Surrogate-model predictions for known or invented materials:

Crystal  Space group  Functional  Result
Sc$_{17}$GdO$_{24}$Cl$_6$  P2/m, monoclinic  ML-HSE06, on the structure from r²SCAN  electronic permittivity 3.6
Ba2CrS3F  P4/nmm  ML-HSE  electronic permittivity 5.2
ordered Mo$_{0.25}$W$_{0.75}$O$_3$  P6$_3$, hexagonal  ML-r²SCAN  electronic permittivity by r2SCAN 5.3
Mg$_3$Sc$_6$ZnHg$_2$S$_{15}$  R3m, rhombohedral  ML-HSEsol  electronic permittivity 5.7
K$_2$Ru(IO$_3$)$_6$  R$\bar{3}$, rhombohedral  ML-HSE  electronic permittivity 3.8
LaBi3O6  R3m  ML-r²SCAN  electronic permittivity 5.9
KSbS$_2$  C2/c, monoclinic  ML-HSE06, on the structure from r²SCAN+rVV10  electronic permittivity in HSE06 5.2
calcium nickel oxide CaNi$_2$O$_4$  P2/c, monoclinic  ML-HSE  electronic permittivity 5.1